Surrogate-model predictions

At the ML-HSE06 level, Ca on In's site next to Ta on In's site in bixbyite In2O3 shows a pair binding energy (Ca_In(0) + Ta_In(+2) → Ca_In–Ta_In(+2)) of 0.42 eV. According to ML-estimated HSE06, the B_Hf-N_O pair in Hf0.5Zr0.5O2 in hafnia's polar orthorhombic form, with Hf and Zr in alternate (001) planes (remark: shallow levels aren't counted) has a position of the +4/+3 level above the VBM of 1.46 eV. According to ML-predicted r2SCAN, interstitial N diffusion in Y2O3 in Ia-3 (bixbyite, charge -1) has a migration barrier of 1.6 eV. According to estimated HSE06, a nearest-neighbor pair of iodine replacing an oxygen atom and carbon substituting for oxygen in α-Al2O3 has a binding energy of the complex formed via C_O(+4) + I_O(+1) → C_O–I_O(+5) of -0.2 eV. According to ML-estimated HSE06, the nearest-neighbour configuration of C substituting for As and Re on the Ga sublattice in zinc-blende GaAs has a stabilization energy of the pair in C_As(-1) + Re_Ga(0) → C_As–Re_Ga(-1) of -0.01 eV. According to estimated HSE06, a single Cu atom replacing Hf adjacent to Si substituting for Hf in monoclinic HfO2 has a binding energy (positive if they attract) (Cu_Hf(-3) + Si_Hf(0) → Cu_Hf–Si_Hf(-3)) of 1.02 eV. At the ML-predicted HSE06 level, a complex of Hf in place of one Al atom and Sn substituting for Al in rhombohedral perovskite LaAlO3 shows a binding energy of the complex formed via Hf_Al(+1) + Sn_Al(0) → Hf_Al–Sn_Al(+1) of 0.1 eV. According to ML-estimated HSE06, the Nb_Ge-V_Ge pair in alpha-quartz GeO2 in P3121 has a binding energy of the 0 complex of 3.09 eV. According to ML-predicted HSE06, the Bi_C substitutional defect and the Cl-on-C substitution side by side in 4H-SiC has a binding energy (positive if they attract) (Bi_C(+1) + Cl_C(0) → Bi_C–Cl_C(+1)) of 0.59 eV. According to surrogate HSE06, the C-on-N substitution in the first coordination shell of an interstitial N atom in wurtzite GaN (remark: shallow levels aren't counted) has a thermodynamic +2/0 level above the valence band of 1.38 eV. According to ML-estimated HSE06, Cd on Ga's site next to interstitial N in zinc-blende GaP in F-43m has a binding energy (positive if they attract) (between neutral defects) of 1.11 eV. According to estimated DFT (r2SCAN), interstitial vanadium diffusion in bulk 2H-tungsten disulfide (charge state +1) has a migration barrier of 1.27 eV.